# Values estimated by a neural network

The arsenic vacancy (V_As) in Ga2InCd3TeAs3S2 (space group #8) was studied in ML-HSE06 (remark: further charges may be stable), where its ε(+/0) − Ev equals 0.8 eV.

the Ir(111)/KCl(110) interface was studied in ML-r2SCAN+rVV10 with HSE06 band edges, where its n-type Schottky barrier height equals 3.3 eV.

Within ML-r2SCAN+rVV10, LiScS2O8 (space group #12) is found to have a bulk modulus B of 46 GPa.

R3m InSe(0001) on P63/mmc WSe2(0001) was studied in ML-r2SCAN+rVV10 with HSE06 band edges, where its ΔEv (InSe relative to WSe2) equals -0.5 eV.

Sr5AuPd2 (space group Pbam) was studied in ML-r2SCAN, where its Drude plasma energy ħΩ_p equals 2.3 eV.

Within ML-r2SCAN+rVV10, ordered Ca2PI0.25Br0.75 (space group #2) is found to have a hole effective mass mh* of 2.8 m0.

Within ML-r2SCAN, ordered Mg0.4Zn0.6TiO3 (space group #11) (remark: without LO-TO splitting) is found to have a highest-frequency Γ mode without LO–TO splitting of 804 cm⁻¹.

Within ML-RPBE, the (112) facet of W3B2 (space group #141) is found to have a carbon adsorption energy calculated with the RPBE functional of 1.2 eV.